ML-DFT (r2SCAN) gives Ac2O3 (space group C2/m) a high-frequency relative permittivity of 4.24.
ML-hybrid DFT (HSE06) predicts that C replacing N in tetragonal CaSr2BN3 (space group P4/mmm) (remark: further charges may be stable) has a charge-state transition level (+/0) referenced to the VBM of 0.05 eV.
ML-r²SCAN+rVV10 gives triclinic Ge3H4N4 (space group P-1) (remark: without LO-TO splitting) a highest optical phonon frequency at Γ of 3775 cm-1.
ML-hybrid DFT (HSE06) gives triclinic Ag3Cu2UCl12 (space group P-1) an estimated band gap of 0.80 eV.
ML-DFT (r2SCAN) gives orthorhombic RhBi2S2Cl5 (space group Ima2) an E_form of -0.86 eV atom⁻¹.
ML-DFT (r2SCAN) gives monoclinic Sn4Ga2In5 (space group P2/m) a plasma energy ħω_p of 6.64 eV.
ML-r²SCAN+rVV10 with HSE06 band edges predicts that Sr3Ti2O7(001) (I4/mmm)/Bi2TeO6(010) (Cmce) has a valence band offset ΔEv (positive if lower in Bi2TeO6) of 0.04 eV.
ML-HSE06 + SOC predicts that MgS/AlxGa1−xP (x = 0.125) grown on Zn0.25Cd0.75Se(001) (remark: this method failed a lab check) has a conduction band offset ΔEc (positive if lower in MgS) of -0.80 eV.
ML-r²SCAN+rVV10 with HSE06 band edges predicts that MgBr2(0001) (P-3m1)/InSe(0001) (P-6m2) has a valence band offset ΔEv (positive if lower in InSe) of -2.31 eV.
ML-r²SCAN+rVV10 with HSE06 band edges predicts that InSe(0001) (P-6m2)/MgAl2O4(111) (Fd-3m) has a valence band offset ΔEv (positive if lower in MgAl2O4) of 0.26 eV.
ML-DFT (r2SCAN) predicts that orthorhombic LaZn2Ga9Te10Au (space group C222) has an elastic shear modulus of 21.5 GPa.
ML-DFT (r2SCAN) predicts that a neutral missing Ir atom in tetragonal IrTi10As5 (space group I422) (iridium-rich environment) has a ΔEf of 2.73 eV.
ML-hybrid DFT (HSE06) predicts that the Li4Be3P3O12Cl sodalite(110) surface (from the bulk band edges) has an ionization potential (IP) of 9.08 eV.
ML-DFT (r2SCAN) gives glassy zirconium-germanium-boron (64 at.% Zr, 7 at.% Ge and 29 at.% B) (remark: a learned potential made the glass) a density ρ of 6.20 g/cm^3.
ML-DFT (r2SCAN) gives Mg and C on each other's sites in MgC (space group Fd-3m) (charge: 0) a formation energy of a close antisite pair of 5.47 eV.
ML-DFT (r2SCAN) predicts that boron-sulfur glass (52 at.% B and 48 at.% S) (remark: a learned potential made the glass) has an εs of 7.9.
ML-r²SCAN+rVV10 gives Y-Hf-Si-Al-O glass (cation ratio Y:Hf:Si:Al = 32:32:19:17) (remark: a learned potential made the glass) a density ρ of 5.85 g/cm^3.
ML-DFT (r2SCAN) predicts that TaC on ZnO(000-1) has a specific interfacial energy of -1.76 J m-2.
ML-DFT (r2SCAN) predicts that the triclinic TiNd2O5(010) surface (space group P1) has a surface energy per unit area of 1.03 J m-2.
ML-DFT (r2SCAN) gives the InAlP2(110)/WRh3 interface a specific interfacial energy of 0.38 J m-2.
ML-r²SCAN with hybrid band edges gives the a-Ba0.7Er0.3O1.15–4H-SiC interface (remark: a learned potential made the glass; this method failed a lab check; 4f levels left out) a conduction band offset ΔEc (positive if lower in 4H-SiC) of -0.36 eV.
ML-r²SCAN+rVV10 gives BaF2(111) (Fm-3m) on a CdTe(110) (F-43m) substrate (remark: this method failed a lab check) a work per unit area to separate the interface into two free surfaces of 0.31 J m-2.
ML-r²SCAN+U predicts that orthorhombic Mo3Ni2O12 (space group Pbcn) has an orientation-averaged linear expansion coefficient α(300 K) of 8.3 ppm/K.
ML-DFT (r2SCAN) gives orthorhombic ScInZnSe4 (space group Imma) a compression modulus of 66 GPa.